A fitted model's guesses for possibly hypothetical materials (not calculations).

We ran ML-HSE06+SOC on the HgMgSe (68.75% Hg)/InGaAs (31.25% In) heterojunction grown on InP(001) (remark: this method failed a lab check) and found that its conduction band offset ΔEc (positive if lower in the first layer) is 0.41 eV.